Learned estimates of DFT results (not calculations).

With ML-RPBE, we obtain for a (1 0 1)-oriented surface of Ir6 Ni9 Rh6 Ru4 [Pmma, #51] a DFT (RPBE) adsorption energy for N* of -0.61 eV.
With ML-RPBE, we obtain for a (3 1 0)-oriented surface of N2 S1 Te2 [Cmc21, #36] a DFT (RPBE) adsorption energy for H* of 0.18 eV.
With ML-r2SCAN meta-GGA, we obtain for the (010) surface of Y2GaTe [Cmcm] an E_ads(N) from r2SCAN of -0.78 eV.
Calculations on a (1 1 1)-oriented surface of Al13 Pd3 [Amm2, #38] with ML-r2SCAN meta-GGA yield an E_ads(H) from r2SCAN of -0.24 eV.
Calculations on a (0001)-oriented surface of Pt1 Se1 [P63/mmc, #194] with an ML model of the study of adsorption in HSE06+D4 (starting from r2SCAN+rVV10's structures) yield an E_ads(O) from HSE06+D4 of 2.16 eV.
With ML-RPBE, we obtain for the (411) surface of Tl5Bi3O [I4/mcm] a DFT (RPBE) adsorption energy for C* of 4.15 eV.
Calculations on a (1 0 0)-oriented surface of Fe6 Ir12 La16 Mg1 Si2 [Pm, #6] with ML-RPBE yield a DFT (RPBE) adsorption energy for C* of 2.12 eV.
Calculations on a (1 0 0)-oriented surface of Ca1 Hf2 O5 [Cmcm, #63] with ML-RPBE yield a DFT (RPBE) adsorption energy for C* of 4.69 eV.
Calculations on the (010) surface of Sc2Pt3Al5 [Cmc21] with ML-RPBE yield a DFT (RPBE) adsorption energy for H* of -0.40 eV.
Calculations on a (1 1 1)-oriented surface of Rh1 Si2 Ta1 Ti4 [C222, #21] with an ML model of the study of adsorption in HSE06+D4 (starting from r2SCAN's structures) yield a CO adsorption energy (HSE06+D4) of -3.22 eV.
Calculations on the (111) surface of Zr2InAl [P4/mmm] with ML-RPBE yield an adsorption energy of CO calculated with the RPBE functional of -1.76 eV.
With an ML model of the study of adsorption in HSE06+D4 (starting from r2SCAN's structures), we obtain for the (10-11) surface of KPd3Tl2 [P6/mmm] an E_ads(O) from HSE06+D4 of 1.08 eV.